Formula, Space group, System, Method, Remark, Result
amorphous As₁₆Te₄₅S₃₉ (at.%), -, -, ML-r²SCAN with HSE06's shift, a learned potential made the glass; this method failed a lab check, predicted Eg (Tauc) 0.80 eV
film of a-Si₀.₉Sr₀.₁O₁.₉ on Si, -, -, ML-r²SCAN with hybrid band edges, a learned potential made the glass; this method failed a lab check, electron tunneling barrier 2.67 eV
Bi4Cr3RhO12, R3, -, ML-r²SCAN+U, -, shear modulus 70 GPa
BaSnNb₂O₈, "C2/m, monoclinic", K replacing Ba, ML-DFT-HSE06, further charges may be stable, acceptor ionization energy (-1/0) 0.71 eV
BaPbF₄, "I4/mcm, tetragonal", (100) surface, ML-DFT-r2SCAN, -, valence band maximum below the vacuum level 6.81 eV
1L MoSe₂ contacted by ZrSiSe, -, -, ML-r²SCAN+rVV10, -, ideal work of separation (unrelaxed) 0.29 J m⁻²
CeNdCoPdN, Cm, -, ML-DFT-r2SCAN, 4f levels left out, predicted band gap Eg 0.00 eV
La3ScP4, Cm, -, ML-DFT-r2SCAN, -, predicted band gap Eg 0.21 eV
Ag₂PbCdTe₃S, "Cm, monoclinic", (010) surface, ML-r²SCAN+rVV10, -, surface energy 0.38 J m⁻²
Ag₆Ga, "R3̄m, rhombohedral", (101̄4) surface, ML-DFT-r2SCAN, -, adsorption energy E_ads of C at the r2SCAN level 4.14 eV
C₆H₉NO₅S, "Cc, monoclinic", -, ML-r²SCANh, -, electronic contribution to the dielectric constant 2.51
MgAlRu, "Imma, orthorhombic", -, ML-DFT-r2SCAN, -, shear modulus 63 GPa
Li₃AsO₄, "Pmn2₁, orthorhombic", -, ML-r²SCAN+U, -, bulk modulus 73 GPa
"Ir₃Ta/a-ZrO₂ gate stack, with 7 interfacial O atoms per nm²", -, -, ML-DFT-r2SCAN, a learned potential made the glass; this method failed a lab check, WF_eff 5.16 eV
"interface of β-Al₀.₅In₀.₂₅Ga₁.₂₅O₃ with β-AlInₓGa₁₋ₓO₃ (x = 0.25), (010) orientation, at the in-plane lattice constant of β-Ga₂O₃", -, -, an ML model of a dielectric-dependent hybrid + spin-orbit coupling, this method failed a lab check, ΔEc (β-AlIn₀.₂₅Ga₀.₇₅O₃ relative to β-Al₀.₅In₀.₂₅Ga₁.₂₅O₃) 0.40 eV
"interface of BiYO₃ with Ba₀.₅Sr₀.₅Zr₀.₇₅Sn₀.₂₅O₃, (001) orientation, at the in-plane lattice constant of Sr₀.₅Pb₀.₅HfO₃", -, -, an ML model of a dielectric-dependent hybrid + spin-orbit coupling, this method failed a lab check, ΔEc (Ba₀.₅Sr₀.₅Zr₀.₇₅Sn₀.₂₅O₃ relative to BiYO₃) 0.91 eV
Rb₃AcNp₃AlN₈, "R3̄m, rhombohedral", -, ML-DFT-r2SCAN, -, bulk modulus 96 GPa
Li₂Ca₃Br₈, "R3̄m, rhombohedral", -, ML-DFT-r2SCAN, -, enthalpy of formation -2.12 eV/atom
MgCuCo₄, "R3m, rhombohedral", -, ML-DFT-r2SCAN, -, predicted band gap Eg 0.00 eV
SnSbTe, "P4/nmm, tetragonal", (001) surface, ML-r²SCAN+rVV10, -, surface energy 0.28 J m⁻²
La6Zn23P, Fm-3m, "La and Zn on each other's sites, charge: 0", ML-DFT-r2SCAN, -, E_f (close antisite pair) 3.00 eV
Cr₂Ti₄O₁₁, "C2/c, monoclinic", -, ML-DFT-HSE06, -, electronic contribution to the dielectric constant 5.46
Ti(CN₂)₂, "C2/c, monoclinic", -, ML-DFT-r2SCAN, -, r2SCAN-calculated ε_inf 6.43
Ba₂V₃Te₈(TeH), "P2₁/m, monoclinic", -, ML-DFT-HSE06, -, electronic contribution to the dielectric constant 11.3